A fitted model's guesses (not calculations)

With ML-r²SCAN+U and HSE06, we obtain for AsPW2ClO9 (P4/mmm, no. 123) an electronic permittivity of 4.3.
Calculations on P42/nmc HfO2(101) on Pm-3n Nb3Te(110) with ML-r²SCAN+rVV10 (remark: this method failed a lab check) yield a work of separation of 2.5 J/m².